Output of a DFT surrogate for real and hypothetical materials (not simulated directly).

Compound; Space group; Case; Method; Lattice thermal conductivity (c) [W/(m K)]
AlGdTe2; Pm; for T = 300 K; ML-r2SCAN+rVV10; 3.6
Sr5Ba4C4S7; I41md; for T = 300 K; ML-r2SCAN+rVV10; 0.89
TaCu3Te2S2; Cmm2; for T = 300 K; ML-r²SCAN; 4.7
MgHf2CaO6; Pnma; for T = 300 K; ML-r²SCAN; 3.7
Ga2TlPSe6; C2/c; for T = 300 K; ML-r2SCAN+rVV10; 0.39
Ba3P2H8C8Br2O2; I-4; for T = 300 K; ML-r²SCAN; 0.89
chromium difluoride dioxide; Cmcm; for T = 300 K; ML-r2SCAN+rVV10; 1.58
BaNi2P2O8; R-3; for T = 300 K; ML-r2SCAN+U; 2.34
NaAsSeO6; P312; for T = 300 K; ML-r²SCAN; 2.45
SiTeSe; C2/c; for T = 300 K; ML-r2SCAN+rVV10; 1.94
Sr2Cu2ThS5; C2/m; at 300 K; ML-r²SCAN; 1.39
Cr3CoMg2S8; R-3m; for T = 300 K; ML-r²SCAN; 18.7